AlSb/MgSe0.875Te0.125 heterojunction, strained to InP (001) / ML-HSE06 + SOC (remark: this method failed a lab check) / electron barrier from the first layer into the second: -0.11 eV